Estimates, from a fitted model

For each compound: ML-estimated temperature of fusion [kelvin]; ML-estimated indentation hardness [HV]; ML-estimated mean atomic volume [Å³/atom]
I6K2W: 780 80 39.0
InP0.74Sb0.26: 1095 410 27.4
F3P: 184 100 17.53
CMo3NNi4O13: 1348 607 11.73
Al3Si2: 987 480 18.72
Al5B3H6O15: 1081 788 8.32
O11Ru2Te4: 1058 480 14.37
RbLiGeBr3Cl: 598 77 30.7